Throughout this document, values are a machine-learned model's estimates of what the named functional would produce, not calculations or measurements. Some random noise has been added.

Result for a vacancy on the aluminum sublattice next to oxygen incorporated on the arsenic sublattice in zinc-blende aluminum arsenide, ML-predicted HSE06 level, binding energy (positive if they attract) (between neutral defects): about 2.64 eV.
Here the pair binding energy (neutral defects, energy cost of separating the pair) for a phosphorus–tin defect pair (P_Sb–Sn_Ga) in GaSb is given by ML-predicted HSE06 as about 0.4 eV.
We report the ML-predicted HSE06 complex binding energy (isolated defects minus complex) for neutral pair from neutral constituents for Bi on O's site next to Cl on O's site in anatase TiO2 (I41/amd) as 2.3 eV.
Checked the ML-predicted HSE06 complex binding energy for neutral defects (energy cost of separating the pair) for interstitial B next to interstitial Ti in rhombohedral LaAlO3 (R-3c) and got about 1.7 eV.
Here the binding energy (positive if they attract) (between neutral defects) for interstitial Mo next to interstitial Sc in monoclinic HfO2 (P21/c) is given by ML-predicted HSE06 as about -0.1 eV.
Property: binding energy (positive if they attract) (between neutral defects); system: Re on Al's site next to interstitial Mn in α-Al2O3 (R-3c); ML-predicted HSE06 value: about 2.4 eV.
If you need the binding energy (positive if they attract) (between neutral defects) for N on O's site next to interstitial F in cubic Y2O3 (Ia-3), ML-predicted HSE06 gives 0.17 eV.
At the ML-predicted HSE06 level, the binding energy Eb (neutral pair from neutral constituents, energy released on pairing) for the (Al_Ga–F_O) defect complex in beta-Ga2O3 (C2/m) is 0.89 eV.
For the Cl<sub>O</sub>–Zn<sub>Si</sub> center in Si<sub>2</sub>N<sub>2</sub>O (Cmc2<sub>1</sub>), the binding energy (positive if they attract) (between neutral defects) at the ML-predicted HSE06 level of theory is 6.51 eV.
In the case of the nearest-neighbour configuration of an adsorbed vanadium atom and an added W atom on top of the layer in 1L-MoS2, the binding energy (energy released when two neutral defects form a neutral pair) from ML-predicted HSE06 is 0.8 eV.
The binding energy (positive if they attract) (between neutral defects) that ML-predicted HSE06 assigns to a Se–Hf defect pair (Se<sub>O</sub>–Hf<sub>i</sub>) in disilicon dinitride oxide (Si<sub>2</sub>N<sub>2</sub>O) (Cmc2<sub>1</sub>, #36) is 0.5 eV.
For reference, the ML-predicted HSE06 binding energy for the Cu adatom directly beside an added Cr atom on top of the layer in 1L-MoSe2 (remark: all defects neutral) is about 1.0 eV.
